Surrogate-model predictions

A defect pair of Al-site Ca and Al-site Be in sapphire (Al<sub>2</sub>O<sub>3</sub>) was studied in estimated hybrid DFT (HSE06), where its association energy for E<sub>F</sub> = E<sub>v</sub> + E<sub>g</sub>/2 (> 0 is attractive) equals -0.29 eV. A defect pair of C-site S and Si-site Mg in 4H-SiC was studied in ML-hybrid DFT (HSE06), where its association energy for E<sub>F</sub> = E<sub>v</sub> + E<sub>g</sub>/2 (> 0 is attractive) equals 2.67 eV. A defect pair of Zr-site Ca and Hf-site Ca in ordered Hf<sub>0.5</sub>Zr<sub>0.5</sub>O<sub>2</sub> [No. 7] (alloy in an ordered configuration) was studied in ML-estimated hybrid DFT (HSE06), where its association energy for neutral defects (> 0 is attractive) equals 0.86 eV. A defect pair of a Ga monovacancy and Ga-site Cd in zinc-blende GaAs was studied in ML-estimated hybrid DFT (HSE06), where its association energy for Cd<sub>Ga</sub><sup>-</sup> + V<sub>Ga</sub><sup>-</sup> -> (Cd<sub>Ga</sub>-V<sub>Ga</sub>)<sup>2-</sup> (> 0 is attractive) equals 0.09 eV. Si on Se's site next to Si on W's site in 2H-WSe2 [P63/mmc] was studied in surrogate hybrid DFT (HSE06), where its association energy for neutral defects (> 0 is attractive) equals 0.68 eV. A defect pair of B-site Ti and B-site La in cubic BN was studied in estimated hybrid DFT (HSE06), where its association energy for La<sub>B</sub><sup>0</sup> + Ti<sub>B</sub><sup>+</sup> -> (La<sub>B</sub>-Ti<sub>B</sub>)<sup>+</sup> (> 0 is attractive) equals 0.59 eV. C on O's site next to Si on O's site in ceria (CeO2) [Fm-3m] was studied in ML-hybrid DFT (HSE06), where its association energy for C<sub>O</sub><sup>-</sup> + Si<sub>O</sub><sup>-</sup> -> (C<sub>O</sub>-Si<sub>O</sub>)<sup>2-</sup> (> 0 is attractive) equals 1.68 eV. A defect pair of Zn-site Zr and Zn-site B in zinc-blende ZnS was studied in surrogate hybrid DFT (HSE06), where its association energy for neutral defects (> 0 is attractive) equals 0.33 eV. Mg on Sn's site next to Mg on Sn's site in rutile SnO2 [P42/mnm] was studied in surrogate hybrid DFT (HSE06), where its association energy for Mg<sub>Sn</sub><sup>-</sup> + Mg<sub>Sn</sub><sup>-</sup> -> (Mg<sub>Sn</sub>-Mg<sub>Sn</sub>)<sup>2-</sup> (> 0 is attractive) equals 0.88 eV. Within ML-estimated hybrid DFT (HSE06), a defect pair of Hf-site Sn and Hf-site Mn in monoclinic HfO<sub>2</sub> is found to have an association energy for Mn<sub>Hf</sub><sup>2-</sup> + Sn<sub>Hf</sub><sup>2-</sup> -> (Mn<sub>Hf</sub>-Sn<sub>Hf</sub>)<sup>4-</sup> (> 0 is attractive) of -0.62 eV. Within surrogate hybrid DFT (HSE06), a defect pair of O-site N and Si-site Cu in low quartz (SiO<sub>2</sub>) is found to have an association energy for Cu<sub>Si</sub><sup>0</sup> + N<sub>O</sub><sup>0</sup> -> (Cu<sub>Si</sub>-N<sub>O</sub>)<sup>0</sup> (> 0 is attractive) of 3.2 eV. A silicon–nitrogen divacancy in beta-Si<sub>3</sub>N<sub>4</sub> [No. 176] was studied in estimated hybrid DFT (HSE06), where its association energy for V<sub>N</sub><sup>+</sup> + V<sub>Si</sub><sup>2-</sup> -> (V<sub>N</sub>-V<sub>Si</sub>)<sup>-</sup> (> 0 is attractive) equals 4.06 eV.